- TiAlGaZnN4 in Pc: ML-DD-r²SCANH predicted energy band gap 4.63 eV
- a-Si25As15S60: an ML model of a learned potential density ρ 2.00 g cm⁻³
- aluminum (Al) in P63/mmc, (0001) slab: ML-r2SCAN meta-GGA r²SCAN ΔE_ads(F) -1.46 eV
- Au4Pd2ZnV in R3: ML-r2SCAN meta-GGA intraband plasma frequency 2.88 eV
- P2Te4O13 (100) surface in P21/c, from the bulk band edges: ML-HSE06 hybrid DFT ionisation energy 8.12 eV
- K5Rb3Br8 in R-3m: ML-r²SCAN+rVV10 hole eff. mass 3.3 m₀
- CoZn4V4O14 in P-31m: ML-r2SCAN meta-GGA shear modulus of elasticity 63 GPa
- a-Si0.65Ta0.35O1.156N0.679: ML-HSE06 hybrid DFT (remark: a learned potential made the glass) predicted E_gap (incl. tail states) 3.25 eV